Machine-learning estimates, not calculations

Within ML-predicted HSE, the complex formed by Hf on the O site and Y on the Hf site (HfO–YHf) in ferroelectric orthorhombic hafnia is found to have an E$_{b}$ for neutral defects (positive if bound) of 3.77 eV.

Zr hopping between interstitial positions in 3C-silicon carbide (net charge 0) was studied in surrogate HSE, where its migration barrier equals 1.7 eV.